| Formula | Theory | Remark | Static relative permittivity |
|---|---|---|---|
| amorphous Hf48Ta35B17 oxide | ML-r2SCAN | a learned potential made the glass | 16 |
| non-crystalline boron aluminum oxide (B0.83Al0.17O1.5) | ML-r2SCAN | a learned potential made the glass | 3.9 |
| non-crystalline Sc-Zr-O-N (cation ratio Sc:Zr = 68:32, N/(N+O) = 0.5) | ML-r2SCAN | a learned potential made the glass | 26 |
| non-crystalline La-Na-Mg-O-N (cation ratio La:Na:Mg = 85:8:7, N/(N+O) = 0.06) | ML-r2SCAN | a learned potential made the glass | 26 |
| non-crystalline TiTaOx (Ti:Ta = 52:48) | ML-r2SCAN | a learned potential made the glass | 24 |
| non-crystalline SnInAlOx (Sn:In:Al = 47:37:16) | ML-r2SCAN | a learned potential made the glass | 14 |
| amorphous Ta79Nb15Al6 oxide | ML-r2SCAN | a learned potential made the glass | 18 |
| amorphous Si49Ba33La18 oxide | ML-r2SCAN | a learned potential made the glass | 12 |
| non-crystalline Si–As–Te (17 at.% Si, 32 at.% As and 51 at.% Te) | ML-r2SCAN | a learned potential made the glass | 16 |
| amorphous Pb52Nb37Si11 oxide | ML-r2SCAN | a learned potential made the glass | 21 |
| amorphous Hf65Cu19Al16 oxide | ML-r2SCAN | a learned potential made the glass | 17 |
| non-crystalline ZrNbHfOx (Zr:Nb:Hf = 76:13:11) | ML-r2SCAN | a learned potential made the glass | 24 |